Estimates, from a fitted model

Each compound, then its ML-estimated band gap [eV]
Tl$_2$MnBr$_6$: 2.06
BaAgTeTa: 0.82
Sr$_3$S$_4$Cl$_2$ (#15): 2.60
Li$_{0.25}$Na$_{0.75}$O$_3$ (#44): 2.43
GaN$_{0.3}$O$_{0.7}$: 3.34
Na$_{0.95}$Ag$_{0.05}$SbF$_6$: 2.97
Cs$_3$In$_2$Br$_9$: 3.54
BiOCl$_{0.2}$Br$_{0.8}$: 2.77
Rb$_3$Hg$_2$Cl$_7$: 3.71
Ce$_{0.91}$La$_{0.09}$O$_{1.9}$: 3.22
Cs2TiAg1.7Cu0.3S4: 2.38
Na$_8$Sc$_2$Al$_6$B$_6$O$_{25}$: 5.11
BaK$_4$MoO$_{15}$: 2.97
PrClS: 2.94
Bi0.3Sb1.7Se2.73S0.27: 1.03
Nd3Se(BrO2)3 (P63/m): 3.82
Ag5GaS0.18Se3.82 (P21/m): 1.04
AgNdSnS$_4$: 1.67
RbCd$_2$Hg$_3$SbTe$_7$: 1.03
Rb$_3$Nb$_2$AsS$_{11}$ (#9): 2.04
Cs$_{1.2}$Rb$_{0.8}$NaFeCl$_6$: 2.22
MgGeGaN$_3$ (#186): 3.70
Mn$_{0.95}$V$_{0.05}$MoO$_4$: 2.82
SnAg$_2$NiSe$_4$ (#82): 0.83